| compound | symmetry | theory | remark | result |
|---|---|---|---|---|
| CMn2Si2Zr2 | P-3m1, No. 164 | ML-r²SCAN | - | Drude plasma energy ħΩ_p 2.3 eV |
| Li4PdZnP2 | P-4m2 | ML-GGA-PBEsol | - | E_form -0.6 eV/atom |
| amorphous Fe68B27Nb5 | - | ML-r²SCAN | a learned potential made the glass | mass density 7.3 g/cc |
| intermetallic Ca2Ru3In2 | R-3m, No. 166 | ML-r²SCAN | - | E_form -0.1 eV/atom |
| Al3GaS3Se3 | P2_12_12, No. 18 | ML-r²SCAN+rVV10 | - | shear modulus 24 GPa |
| Ag4Pu2Se7Tl3Zr | C2/m, No. 12 | ML-HSE | - | predicted band gap Eg 0.1 eV |
| LaRh2 on SiGe(001) | - | ML-r²SCAN with HSE06 band edges | this method failed a lab check | Schottky barrier Φn 0.6 eV |
| Ge(100) [Fd-3m] with an AlF3(10-14) [R-3c] overlayer | - | ML-r²SCAN+rVV10 | this method failed a lab check | ideal work of separation 0.6 J m-2 |